| Compound | Symmetry | Case | Functional | Remark | Result |
|---|---|---|---|---|---|
| Sc₉Ca₈Ba₄Si₃ | Pm | - | ML-r2SCAN meta-GGA | - | formation energy -0.12 eV/atom |
| amorphous Ge₁₅.₉Al₁₂.₄Sn₇.₁O₆₄.₆ | - | - | ML-r2SCAN+rVV10 | a learned potential made the glass | formation energy relative to the pure elements -2.16 eV/atom |
| Au₁₀Pd₁₅Cu₅V₄Mn₂ | P1̄ | - | ML-r2SCAN meta-GGA | - | shear modulus G 48.8 GPa |
| NbGaBa₂O₆ | Fm3̄m | niobium-site vacancy | ML-HSE06 hybrid DFT | further charges may be stable | (−/0) level relative to the valence band maximum 1.73 eV |
| LaHfSbO5 | P4/mmm | (110) surface | ML-r2SCAN meta-GGA | - | surface energy 0.53 J m⁻² |
| yttrium (0001)/lanthanum oxybromide (001) | - | - | ML-r2SCAN+rVV10 with HSE06 band edges | - | Schottky barrier to the conduction band 0.71 eV |
| Ba4Ca4Zr2SnAs4O7 | I4/mmm | - | ML-r2SCAN and r2SCAN+rVV10 | - | electronic contribution to the dielectric constant 7.60 |
| amorphous Si₂₂.₆B₁₁.₃Na₂.₆O₆₃.₅ | - | - | ML-r2SCAN meta-GGA | a learned potential made the glass | static k value 4.06 |
| amorphous Zr₂₉.₇Bi₂.₄Ti₁.₇O₆₆.₃ | - | - | ML-r2SCAN meta-GGA | a learned potential made the glass | static k value 24.7 |
| orthorhombic potassium triselenide (100)/rock-salt magnesium oxide (100) junction, fit 2 | - | - | ML-r2SCAN+rVV10 | this method failed a lab check | work per unit area to separate the interface into two free surfaces 0.25 J m⁻² |
| amorphous Si42Te47Se11 | - | - | ML-r2SCAN meta-GGA | a learned potential made the glass | static k value 9.8 |
| Cu₁₂Ge₄PdPt | P4/mmm | - | ML-r2SCAN meta-GGA | - | shear modulus G 40.7 GPa |
| Hg0.5625Zn0.4375Se/AlP0.5Sb0.5 on GaAs(001) | - | - | ML-HSE06 + spin-orbit coupling | this method failed a lab check | ΔEc (second layer relative to the first layer) 0.98 eV |
| SrLiSb(110) | Pnma | - | an ML model of the study of adsorption in HSE06+D4 (starting from r2SCAN's structures) | - | E_ads of CO (HSE06+D4) -0.55 eV |
| 3C-aluminum nitride | - | substitutional ruthenium impurity at the aluminum site | ML-r2SCAN with HSE06 band edges | further charges may be stable | (0/+) level relative to the valence band maximum 2.94 eV |
| Ni₆Sr₂B | Fm3̄m | - | ML-r2SCAN meta-GGA | - | predicted band-gap energy 0.00 eV |